# Properties predicted by machine learning for materials that may not exist

## Al7VCr21C15 in Amm2, No. 38
ML-DFT (r2SCAN) results
direction-averaged coefficient of linear thermal expansion (CLTE) at 300 K: 7.3 ×10⁻⁶ K⁻¹

## CuGe2PTe2 in I-4m2, No. 119
ML-r2SCAN+rVV10, quasi-harmonic to first order results
r²SCAN orientation-averaged coefficient of linear thermal expansion at 300 K: 8.6 ×10⁻⁶ K⁻¹